Machine-learning estimates, not calculations

ML-estimated r2SCAN+rVV10 gives I41md NbAs(001) on a F-43m TiNiSn(110) substrate (remark: this method failed a lab check: work of separation) a work of separation of 3.64 J/m². ML-estimated r2SCAN+rVV10 gives P21/c Pt5Se4(001) on a Fm-3m ThN(100) substrate a work of separation of 2.33 J/m². ML-estimated r2SCAN+rVV10 predicts that I41/amd Sn(110) on F-43m YNiSb(110) (remark: this method failed a lab check: work of separation) has a work of separation of 1.59 J/m². ML-estimated r2SCAN+rVV10 predicts that R-3m CuFeO2(01-12) on an I-42m Cu2HgSiTe4(001) substrate has a work of separation of 0.7 J/m². ML-estimated r2SCAN+rVV10 gives P63/mmc C(0001) on I4/mmm NbGa3(001) a work of separation of 0.31 J/m². ML-estimated r2SCAN+rVV10 predicts that Fm-3m Co2MnSn(100) on a Fm-3m Ir(111) substrate has a work of separation of 5.01 J/m². ML-estimated r2SCAN+rVV10 predicts that P-3m1 Ta2C(10-10) on a Cmcm ZrSi(001) substrate has a work of separation of 4.29 J/m². ML-estimated r2SCAN+rVV10 gives C2/m TaSb2(10-1) on Cmc21 Mg2PN3(100) (remark: this method failed a lab check: work of separation) a work of separation of 0.57 J/m². ML-estimated r2SCAN+rVV10 gives P6/mmm LaGa2(10-12) on a Pnma IrSi(011) substrate a work of separation of 2.51 J/m². ML-estimated r2SCAN+rVV10 predicts that Pm-3m Ni3Si(111) on a F-43m AlSb(111)B substrate (remark: this method failed a lab check: work of separation) has a work of separation of 2.26 J/m². ML-estimated r2SCAN+rVV10 gives P63/mmc Ti2AlC(0001) on a Fd-3m HfMo2(111) substrate a work of separation of 5.46 J/m². ML-estimated r2SCAN+rVV10 gives P21/m Nb2Se3(10-1) on P63mc GaN(10-10) (remark: this method failed a lab check: work of separation) a work of separation of 0.56 J/m². ML-estimated r2SCAN+rVV10 predicts that Pnnm PtGe2(010) on I41/amd Sn(101) has a work of separation of 1.56 J/m². ML-estimated r2SCAN+rVV10 gives Ba(110) on WB(112) (α-MoB structure) (remark: this method has passed no lab check, and failed one on pairs that react) a work of separation of 2.09 J/m². ML-estimated r2SCAN+rVV10 predicts that P3121 BaZnO2(01-12) on a Fm-3m RbH(100) substrate has a work of separation of 0.68 J/m². ML-estimated r2SCAN+rVV10 gives Pnnm CuSe2(010) on an I4/m Ti5Te4(100) substrate a work of separation of 1.05 J/m². ML-estimated r2SCAN+rVV10 gives R3m MoS2(0001) on a Cmcm InBr(010) substrate a work of separation of 0.3 J/m². ML-estimated r2SCAN+rVV10 predicts that Im-3m Nb(110) on a F-43m CuCl(110) substrate (remark: this method failed a lab check: work of separation) has a work of separation of 2.36 J/m². ML-estimated r2SCAN+rVV10 gives Pa-3 CuS2(100) on a P21/m ZrTe3(001) substrate a work of separation of 0.31 J/m². ML-estimated r2SCAN+rVV10 predicts that Fm-3m Co(111) on P63/mmc La(0001) has a work of separation of 3.28 J/m². ML-estimated r2SCAN+rVV10 predicts that Im-3m W(110) on a P6/mmm TiB2(0001) substrate has a work of separation of 6.48 J/m². ML-estimated r2SCAN+rVV10 predicts that Pna21 BeSiN2(100) on a Cmcm Sr3Sn2O7(100) substrate has a work of separation of 1.65 J/m². ML-estimated r2SCAN+rVV10 predicts that Fm-3m Ca(111) on a P-6m2 NbN(10-10) substrate has a work of separation of 2.48 J/m². ML-estimated r2SCAN+rVV10 gives I-42d AgInSe2(101) on an I4/mmm Ca2ZnN2(001) substrate a work of separation of 0.54 J/m². ML-estimated r2SCAN+rVV10 gives P63/mmc Ho(0001) on Pm-3m BaMoO3(111) a work of separation of 3.16 J/m². ML-estimated r2SCAN+rVV10 predicts that Fm-3m Th(100) on a F-43m GaN(100) substrate (remark: this method failed a lab check: work of separation) has a work of separation of 4.82 J/m². ML-estimated r2SCAN+rVV10 predicts that Fm-3m Ni(110) on a Fm-3m Au(110) substrate has a work of separation of 3.16 J/m². ML-estimated r2SCAN+rVV10 gives Fm-3m ScSe(100) on a Pnma LaYO3(100) substrate (remark: this method failed a lab check: work of separation) a work of separation of 1.15 J/m². ML-estimated r2SCAN+rVV10 predicts that Fm-3m PtSn2(111) on a P6/mmm ThNi2(10-10) substrate has a work of separation of 2.81 J/m². ML-estimated r2SCAN+rVV10 gives P6/mmm HfB2(0001) on a Fm-3m HfN(100) substrate a work of separation of 3.7 J/m². ML-estimated r2SCAN+rVV10 predicts that P63/mmc Sr(0001) on a R-3m Bi2Te3(0001) substrate (remark: this method failed a lab check: work of separation) has a work of separation of 1.36 J/m². ML-estimated r2SCAN+rVV10 predicts that I4/mcm Ir3Si(001) on a P63/mmc C(0001) substrate has a work of separation of 0.5 J/m².